Within ML-r2SCAN, MgAlBS4 (Pnma) is found to have an electronic permittivity of 5.11.
K2Lu2HgMo2S2O16 (C2/c, monoclinic) was studied in ML-r2SCAN, where its electronic permittivity equals 3.17.
CaBi2O4 (C2/m) was studied in ML-r2SCAN and r2SCAN+rVV10, where its electronic permittivity equals 4.86.
LiTlO2 (R-3m, rhombohedral) was studied in ML-r2SCAN, where its electronic permittivity equals 5.37.
Within ML-HSE06, Na3Cr3Co2B3F24 (P-3, trigonal) is found to have an electronic permittivity of 2.02.
Gd3MoO7 (I-43m, cubic) was studied in ML-HSE06, where its electronic permittivity equals 4.58.
Sr4Ca2HfZr2O12 (Cm) was studied in ML-r2SCAN, where its electronic permittivity by r2SCAN equals 3.84.
ZnTiO3 (R3c, rhombohedral) was studied in ML-HSE06, on the structure from r2SCAN+U, where its electronic permittivity equals 5.04.
BaCa4O5 (C2/m) was studied in ML-HSE06, where its electronic permittivity equals 3.47.
CaB2TeO6 (R-3, rhombohedral) was studied in ML-r2SCAN, where its electronic permittivity by r2SCAN equals 3.85.
Within ML-HSE06, on the structure from r2SCAN+rVV10, CsCuSe2 (Pm, monoclinic) is found to have an electronic permittivity in HSE06 of 5.53.
Na2NiP2O7 (P4_2/mnm, tetragonal) was studied in ML-HSE06, where its electronic permittivity equals 2.50.
Within ML-HSE06, zinc blende AgBr is found to have an electronic permittivity of 3.68.
Within ML-r2SCAN, InSiSe3 (R-3, rhombohedral) is found to have an electronic permittivity by r2SCAN of 7.55.
Within ML-HSE06, Pb2TeO5 (C2/c, monoclinic) is found to have an electronic permittivity of 4.89.
CsHoGe3Te8 (I4/m, tetragonal) was studied in ML-r2SCAN, where its electronic permittivity by r2SCAN equals 9.3.
K2FeSiTe4 (I-42m, tetragonal) was studied in ML-r2SCAN, where its electronic permittivity by r2SCAN equals 6.73.
orthorhombic KCaF3 (Pnma, orthorhombic) was studied in ML-HSE06, where its electronic permittivity equals 1.95.
Rb3CoF6 (C2/m, monoclinic) was studied in ML-HSE06, where its electronic permittivity equals 2.15.
Within ML-r2SCAN, Rb3TaTe4 (I-43m) is found to have an electronic permittivity by r2SCAN of 4.62.
Ag2MgGeTe4 (I-42m, tetragonal) was studied in ML-r2SCAN and r2SCAN+rVV10, where its electronic permittivity equals 10.1.
Within ML-r2SCAN and HSE06, Sc2MoO6 (I-42m, tetragonal) is found to have an electronic permittivity of 3.99.
Within ML-r2SCAN, TlScSe4 (P4/nbm, tetragonal) is found to have an electronic permittivity by r2SCAN of 10.0.
LaNbSnO6 (P-31c, trigonal) was studied in ML-r2SCAN, where its electronic permittivity equals 4.27.
Within ML-r2SCAN, Bi5O7F (Ibca, orthorhombic) is found to have an electronic permittivity by r2SCAN of 4.98.
Within ML-r2SCAN, Al16BiSb15 (P-4m2, tetragonal) is found to have an electronic permittivity by r2SCAN of 10.4.
Li2CuMnO4 (P2/m, monoclinic) was studied in ML-HSE06, where its electronic permittivity equals 4.97.
Ra4Ta2O9 (P63/m) was studied in ML-r2SCANh, where its electronic permittivity equals 3.57.
Na3BiO3 (Pm-3m, cubic) was studied in ML-r2SCANh, where its electronic permittivity equals 3.47.
Y5Np3S2O13 (Pc, monoclinic) was studied in ML-r2SCAN, where its electronic permittivity equals 5.35.
Within ML-r2SCAN, Mg2Cd3O3S2 (C222, orthorhombic) is found to have an electronic permittivity by r2SCAN of 4.65.
Sc2SnS5 (C2/m, monoclinic) was studied in ML-HSE06+D3, where its electronic permittivity equals 6.50.